Rough figures, taken from calculations and perturbed at random.

For the dopant segregation energy (interface minus Si bulk) of H in an interfacial interstitial site of the Si₀.₇₅Ge₀.₂₅/Si(110) heterostructure (0.6·10¹⁴ at./cm²) (remark: the alloy is an ordered stand-in), approximate r2SCAN yields about 0.0 eV.
If approximate r2SCAN is used for a substitutional N impurity (As or P site) at the In₀.₅Ga₀.₅As/InP(001) interface (1.43·10¹⁴ at./cm²), the resulting energy to transfer the dopant from the In₀.₅Ga₀.₅As interior to the interface is about -0.09 eV.
As for a substitutional Mg impurity (Al or Ga site) at the Al₀.₂₅Ga₀.₇₅As/GaAs(001) interface (0.78·10¹⁴ at./cm²), the energy to transfer the dopant from the GaAs interior to the interface with approximate r2SCAN comes out at -0.04 eV.
With exchange and correlation described by approximate r2SCAN, the energy to transfer the dopant from the In₀.₂₅Ga₀.₇₅N interior to the interface for interstitial H at the In₀.₂₅Ga₀.₇₅N/GaN(0001) interface (0.95·10¹⁴ at./cm²) is -0.06 eV.
The approximate r2SCAN number for the dopant segregation energy (interface minus Ge bulk) of interstitial Cl at the Ge/Si₀.₂₅Ge₀.₇₅(001) interface (1.59·10¹⁴ at./cm²) (remark: another sort of site lies lower; the alloy is an ordered stand-in) is about -0.22 eV.
Density functional theory with approximate r2SCAN puts the dopant segregation energy (interface minus Ge bulk) for Cu as an interstitial at the interface of GaAs on Ge(001) (1.55×10¹⁴ per cm²) (remark: another sort of site lies lower) at about -0.12 eV.
